Calculated results with some random noise added

Compound, Symmetry, System, Method, Remark, Result
α-quartz SiO2, -, nearest-neighbour configuration of the Si monovacancy and C occupying one Si site, approximate HSE06, C_Si–v_Si(-3) may not be converged; C_Si–v_Si can rearrange into a lower defect; v_Si(-3) may not be converged, fixed-charge binding energy (q = -3) 1.09 eV
ZnS, F-43m, "interstitial He diffusion, zinc-blende, charge 0", approximate r2SCAN, -, activation energy for migration (in all three dimensions) 0.42 eV
"Hf0.5Zr0.5O2 in hafnia's polar orthorhombic form, with Hf and Zr in alternate (001) planes", -, complex of lanthanum on the zirconium site and silicon at a hafnium site, approximate HSE06, the host may rearrange around La_Zr–Si_Hf(+1), energy of the +1/0 transition below the conduction band bottom 5.2 eV
monoclinic ZrO2, P21/c, interstitial H beside N substituting for O, approximate HSE06, N_O–H_i(+6) may not be converged, Fermi-level-dependent binding energy at the host's own trapped hole's level -0.53 eV
CoSi2, Fm-3m, "Pt(Co) diffusing via V(Co), fluorite-type", approximate r2SCAN, -, migration barrier (in all three dimensions) 3.3 eV
4H-SiC, -, "silicon vacancy paired with an extra, interstitial hydrogen atom", approximate HSE06, v_Si–H_i can rearrange into a lower defect; v_Si can rearrange into a lower defect, "energy lowering upon pairing, v_Si(0) + H_i(-1) → v_Si–H_i(-1) 4.38 eV"
rhombohedral perovskite LaAlO3, -, one Si atom in place of a host Al atom with the Mg-on-Al substitution as its nearest neighbour, approximate HSE06, -, binding energy (Fermi level at the conduction band's bottom) 0.56 eV
wurtzite GaN, -, Be on the Ga site paired with the Ga vacancy, approximate HSE06, Be_Ga–v_Ga can rearrange into a lower defect, transition level above valence band (-2/-3) 1.73 eV
HfSiO4, I41/amd, P on the Si sublattice in the first coordination shell of substitutional B on the Si site, approximate HSE06, -, binding energy of the complex formed via B_Si(-1) + P_Si(-1) → B_Si–P_Si(-2) -0.19 eV
zinc-blende GaAs, -, -2 state of the Sn_Ga–V_Ga complex, approximate HSE06, -, energy barrier for diffusion (excluding formation) (in all three dimensions) 2.38 eV
o-HfO2, Pca21, interstitial O paired with the Zr-on-Hf substitution at nearest-neighbour distance, approximate HSE06, -, complex binding energy for total charge -2 0.28 eV
Sc2O3, Ia-3, "Mg migration by the interstitial mechanism, bixbyite, charge +2", approximate r2SCAN, "1 of the search's elastic bands or relaxations gave no result, which could hide a lower path", migration barrier (in all three dimensions) 1.6 eV
rutile TiO2, -, mobile interstitial Mg in the +2 charge state, approximate HSE06, -, migration barrier (along [0 0 1]) 0.44 eV
rutile SnO2, P42/mnm, O vacancy in the first coordination shell of a vacancy on the O sublattice, approximate HSE06, v_O–v_O(+4) may not be converged, binding energy (positive if they attract) (Fermi level at the valence band's top) -0.73 eV
2H-WSe2, P63/mmc, complex of phosphorus in place of one selenium atom and a phosphorus atom occupying a selenium site, approximate HSE06, P_Se–P_Se(-1) has its parts in two layers; P_Se–P_Se(-2) has its parts in two layers, "-1/-2 level, VBM-referenced -0.09 eV"
InGaZnO4, P2/m, "H migration by the interstitial mechanism, ordered crystalline, charge +1", approximate HSE06, -, activation energy for migration (along [0 1 0]) 0.14 eV
Si2N2O, Cmc21, vacant N site next to a H interstitial, approximate HSE06, v_N–H_i(+4) may not be converged; v_N–H_i can rearrange into a lower defect; at or just beyond a band edge in HSE06, thermodynamic charge transition level (+4/+2) from the valence band -0.53 eV
β-Si3N4, -, C_Si-Hf_Si pair, approximate HSE06, -, binding energy (positive if they attract) (C_Si(-2) + Hf_Si(0) → C_Si–Hf_Si(-2)) 1.66 eV
germanium, -, interstitial F beside In substituting for Ge, approximate HSE06, -, binding energy (positive if they attract) (between neutral defects) 1.67 eV
ZB InP, -, substitutional phosphorus on the indium sublattice next to a V_In vacancy, approximate HSE06, P_In–v_In can rearrange into a lower defect; v_In(0) can rearrange into a lower defect; the host may rearrange around v_In(0); v_In can rearrange into a lower defect, neutral complex dissociation energy 1.88 eV
hexagonal La2O3, P-3m1, nearest-neighbor pair of an O interstitial and a Si atom occupying a La site, approximate HSE06, -, pair binding energy at total charge -1 1.04 eV
tetragonal SrTiO3, -, substitutional Fe on the Ti site with the V_O defect as its nearest neighbour, approximate HSE06, "sensitive to the host's soft mode; the perfect host can distort, which the reference lacks", E_B (neutral) 2.98 eV
alpha-Al2O3, R-3c, complex of C on the Al site and a H interstitial, approximate HSE06, C_Al–H_i(-4) can rearrange into a lower defect; some electrons of C_Al–H_i(-4) may be the host's own; C_Al–H_i(-4) may not be converged; the host may rearrange around C_Al(-3), binding energy (positive if they attract) (Fermi level at the conduction band's bottom) 2.08 eV
silicon, -, nearest-neighbor pair of an O interstitial and a Sn atom occupying a Si site, approximate HSE06, -, "energy lowering upon pairing, Sn_Si(0) + O_i(0) → Sn_Si–O_i(0) -0.01 eV"
Cu, Fm-3m, "Si on the Cu site paired with a Cu vacancy, fcc", approximate r2SCAN, -, hopping barrier for long-range diffusion (in all three dimensions) 0.77 eV
rock-salt TiN, -, Mo_Ti bound to a nearest-neighbour Ti vacancy, approximate r2SCAN, The test that the top is a first-order saddle didn't settle, diffusion barrier (in all three dimensions) 4.46 eV
β-Ga2O3, -, carbon in place of one oxygen atom next to fluorine replacing an oxygen atom, approximate HSE06, C_O–F_O(+6) may not be converged; C_O–F_O(+5) may not be converged, transition level above valence band (+6/+5) 0.56 eV
Rh, Fm-3m, "vacancy-mediated Al_Rh (V_Rh partner), fcc", approximate r2SCAN, -, migration barrier (in all three dimensions) 2.04 eV
wurtzite ZnO, -, Li occupying one Zn site in the first coordination shell of a single Li atom replacing Zn, approximate HSE06, a level of Li_Zn(0) may be missing; Li_Zn probably holds its hole too weakly here, "binding energy, neutral complex from neutral partners 0.16 eV"
Au, Fm-3m, "vacancy-mediated Si diffusion, fcc, on Au's site, paired with a vacancy of Au", approximate r2SCAN, -, migration energy (in all three dimensions) 0.09 eV
molybdenite (MoS2), P63/mmc, W on Mo's site next to interstitial H, approximate HSE06, -, binding energy (positive if they attract) (W_Mo(0) + H_i(0) → W_Mo–H_i(0)) 0.06 eV
rock-salt MgO, -, complex of a Sc atom occupying a Mg site and the O vacancy, approximate HSE06, -, ε(+3/+2) above the valence band maximum 1.63 eV